Predictions of a model fitted to DFT (not first-principles results):

ML-DFT (r2SCAN) predicts that Au$_{2}$Sn$_{4}$Mg$_{2}$CaSr (P-1) has an estimated band gap of 0.00 eV. ML-DFT (r2SCAN) gives Al$_{2}$InYO$_{6}$ (Pmn2$_{1}$) a shear modulus of 114 GPa. ML-hybrid DFT (HSE06) predicts that Gd3BiO4I4 (P21) has an estimated band gap of 4.01 eV. ML-r2SCAN+U gives ReTi$_{2}$La$_{4}$O$_{12}$ (R-3) a shear modulus of 72 GPa. ML-hybrid DFT (HSE06) predicts that Li4GeV2SiO10 (C2) has an estimated band gap of 3.20 eV. ML-r2SCAN+rVV10 with HSE06 band edges gives the Ir(111)/Y$_{2}$Si$_{2}$O$_{7}$(110) interface an electron barrier of 3.00 eV. ML-r2SCAN+U predicts that FeTi$_{4}$V$_{6}$O$_{24}$ (P-1) (at 300 K) has an isotopically pure lattice thermal conductivity of 2.32 W/(m K). ML-hybrid DFT (HSE06) gives an interstitial H atom (H$_{i}$) in SeO$_{3}$ (Pbcn) (remark: further charges may be stable) a transition level above valence band (+1/0) of 2.66 eV. ML-r2SCAN+rVV10 predicts that the (103) surface of BiInTe3 (Pnma) (from the bulk band edges) has an ionization potential of 5.32 eV. an ML model of a dielectric-dependent hybrid + SOC predicts that the KNbO$_{3}$/PbSnO$_{3}$ heterojunction on PbHfO$_{3}$(001) (remark: this method failed a lab check) has an electron barrier from the first layer into the second of 0.49 eV. ML-hybrid DFT (HSE06) gives RhMgAgF$_{6}$ (R3m) an estimated band gap of 3.88 eV. ML-r2SCAN with HSE06 band edges predicts that LaCu2 on BP(110) (remark: this method failed a lab check) has an electron barrier of 1.34 eV. ML-DFT (r2SCAN) gives KSi$_{6}$ (Cmcm) a resistivity at 300 K of 25.6 μΩ cm. ML-DFT (r2SCAN) predicts that a film of CoSc on Al$_{2}$O$_{3}$ (remark: a learned potential made the glass) has a unrelaxed work of separation of 3.27 J/m². an ML model of a learned potential predicts that amorphous Al51Si39Sc10 oxide has a density of 2.66 g/cm³. an ML model of a dielectric-dependent hybrid + SOC predicts that the β-Al$_{x}$In$_{1-x}$GaO$_{3}$ (x = 0.75)/β-(Al$_{x}$Ga$_{1-x}$)$_{2}$O$_{3}$ (x = 0.25) heterojunction on β-Ga$_{2}$O$_{3}$(010) (remark: this method failed a lab check) has an electron barrier from the first layer into the second of -0.04 eV. ML-DFT (r2SCAN) gives dilute-limit Sc incorporation in Au (Fm-3m) a heat of solution from its element of -2.52 eV. ML-r2SCAN+rVV10 predicts that Ca$_{3}$Sr$_{8}$Ba (P-31m) has a plasma frequency of 1.95 eV. ML-r2SCAN+rVV10 with HSE06 band edges gives P-3m1 PtSe2(0001) on I-42d CdSiAs2(101) (remark: this method failed a lab check) an electron barrier of 1.13 eV. ML-r2SCAN+rVV10 gives K and Sn on each other's sites in KSn2Cl5 (I4/mcm) (charge: 0) an energy to exchange two nearby atoms of 0.26 eV. ML-r2SCAN+rVV10 with HSE06 band edges gives the Sn(100)/LaScO$_{3}$(001) interface an electron barrier of 2.28 eV. ML-DFT (r2SCAN) predicts that RhBa$_{2}$TeO$_{6}$ (11-20) (R-3m) has an ionization potential of 4.50 eV. ML-HSE06 on a learned potential's paths predicts that V$_{Zn}$ migration in ZnGeO$_{3}$ (R-3) (ion charge: 2, path: the easiest) has a migration barrier of 0.70 eV.